| crystal | symmetry | system | method | remark | result |
|---|---|---|---|---|---|
| Y2Hf2Ir3 | R-3m, #166 | - | ML-r²SCAN | - | plasma energy ħω_p 3.80 eV |
| Ba5B4Se10 | P2_1/c, #14 | - | ML-HSE | - | high-frequency dielectric constant 5.04 |
| Rb9Zr3Bi9Se16S8 | P-1, #2 | neutral missing sulfur atom, sulfur-rich environment | ML-r²SCAN+rVV10 | - | E_f 2.47 eV |
| RbLiIn2Br6 | R3, #146 | - | ML-r²SCAN+rVV10 | - | estimated band gap 1.98 eV |
| MgZnSe2 | R3m, #160 | aluminum replacing magnesium, growth conditions most conducive to defect formation | ML-r²SCAN+rVV10 with HSE06 band edges | further charges may be stable | defect formation energy E^f for a mid-gap Fermi level -0.56 eV |
| bilayer InSb2S4Cl | - | - | ML-r²SCAN+rVV10 | this method failed a lab check | W_sep 0.412 J/m² |
| R-3c Al6Ge5(10-11) on Cmcm LaRh(010) | - | - | ML-r²SCAN+rVV10 | this method failed a lab check | ideal work of separation 2.27 J/m² |
| P4/mmm NbRu(101) on Fm-3m Cu(110), fit 3 | - | - | ML-r²SCAN+rVV10 | this method failed a lab check | ideal work of separation 3.70 J/m² |
| La3CuS | Pnma, #62 | - | ML-r²SCAN | - | shear modulus G 21.3 GPa |
| hexagonal Ti2AlC(0001)/rhombohedral La4Ti3O12(0001) Schottky contact | - | - | ML-r²SCAN+rVV10 with HSE06 band edges | this method failed a lab check | n-type Schottky barrier 0.31 eV |
| Y3N2 | P3m1, #156 | - | ML-r²SCAN | - | shear modulus G 52 GPa |
| cubic YSb(100)/orthorhombic YF3(010) Schottky contact | - | - | ML-r²SCAN+rVV10 with HSE06 band edges | this method failed a lab check | n-type Schottky barrier 2.94 eV |
| LaNiTi4 | Pmma, #51 | - | ML-GGA-PBEsol | - | intrinsic resistivity at 300 K 127 uOhm cm |
| K3Cu3Ta2Se8(100) slab | C2, #5 | - | ML-r²SCAN | - | valence band maximum below the vacuum level 4.38 eV |
| Ga0.5In0.5As/InP0.4375As0.5625 heterojunction, (001) orientation, at the in-plane lattice constant of In0.875Al0.125As | - | - | ML-HSE06+SOC | this method failed a lab check | valence band offset ΔEv (positive if lower in InAs0.5625P0.4375) 0.26 eV |
| Bi2O2(SO4) | C2/c, #15 | palladium interstitial | an ML model of the study of a defect (r²SCAN, against HSE06's band edges) | further charges may be stable | defect formation energy at mid-gap under the most favorable growth conditions 3.06 eV |
| BaGdLuPtO5(001) slab | C2, #5 | from the bulk band edges | ML-HSE | - | valence band maximum below the vacuum level 2.91 eV |
| CuLu2O4 | Pnma, #62 | fluorine replacing oxygen | ML-HSE | further charges may be stable | (+/0) level relative to the valence band maximum 2.36 eV |
| PbDyLa3Si3O13 | P3, #143 | temperature: 300 | ML-r²SCAN | - | isotopically pure average lattice thermal conductivity at room temperature (r2SCAN, BTE) 1.22 W/(m K) |
| Ti4Si3Ge2IrW2(11-20) slab | P3m1, #156 | - | ML-r²SCAN | - | WF 4.38 eV |
| C21H13BF2N2S | P-1, #2 | - | ML-r²SCAN+rVV10 | - | conduction-band effective mass 5.0 m₀ |
| amorphous Fe75B22Si3 | - | - | ML-r²SCAN | a learned potential made the glass; the modulus is about 15% above a fully relaxed glass's | modulus of elasticity in tension 182 GPa |
| Mg4Ni4GeSb3 | P-43m, #215 | - | ML-r²SCAN+rVV10 | - | bulk modulus 98 GPa |
| Co(0001) on Mo-ended MoB2(0001) (rhombohedral MoB2 structure) | - | - | ML-r²SCAN+rVV10 | this method failed a lab check | ideal work of separation 4.99 J/m² |